Compound & Space group & Case & Theory & Remark & Result \\
\hline
amorphous Al0.5Ti0.5N1.17 on 4H-SiC & - & - & ML-r²SCAN with hybrid band edges & a learned potential made the glass; this method failed a lab check & electron barrier -0.51 eV \\
barium zirconium sulfide & Pnma & Mo-on-Zr substitution, under the most favorable growth conditions for the defect & ML-r²SCAN+rVV10 with HSE06 band edges & further charges may be stable & formation energy with Fermi level in mid gap 0.71 eV \\
AlHf$_{15}$N$_{8}$ & Imm2 & (100) surface plane & ML-PBEsol & - & work function 3.71 eV \\
Cu$_{2}$As$_{4}$S$_{3}$Cl$_{2}$ in bilayer form & - & - & ML-r²SCAN+rVV10 & this method failed a lab check & work of separation 0.351 J/m² \\
film of Ti$_{3}$Mo on a-HfSiO$_{4}$ & - & - & ML-r2SCAN & a learned potential made the glass & unrelaxed work of separation 2.94 J/m² \\
amorphous Se-Sb-Ge (10 at.% Sb and 7 at.% Ge, balance Se) & - & - & ML-r²SCAN+D3 & a learned potential made the glass & formation energy -0.02 eV/atom \\
Ag$_{3}$BiO$_{4}$ & P$\bar{1}$ & - & ML-HSE06 & - & estimated band gap 0.22 eV \\
CdNi$_{2}$Tb$_{2}$ & Cmmm & (001) surface plane & an ML model of the study of adsorption in HSE06+D4 (starting from r²SCAN's structures) & - & adsorption energy of Cl by HSE06+D4 -3.01 eV \\
Co$_{2}$O$_{7}$Sc$_{2}$ & Fd$\bar{3}$m & interstitial H atom, under the most favorable growth conditions for the defect & ML-r²SCAN+rVV10 with HSE06 band edges & further charges may be stable & formation energy with Fermi level in mid gap 0.48 eV \\
ordered Cs$_{0.5}$K$_{0.5}$InSb$_{4}$ & P2 & - & ML-HSE06 & - & estimated band gap 1.10 eV \\
amorphous C-Nb-H (26 at.% Nb and 12 at.% H, balance C, 2.317 g/cc) & - & - & ML-r²SCAN+rVV10 & a learned potential made the glass & formation energy 0.15 eV/atom \\
Pd$_{3}$Se$_{8}$Ta$_{2}$ & Pbam & - & ML-HSE06 & - & electronic permittivity 11.3 \\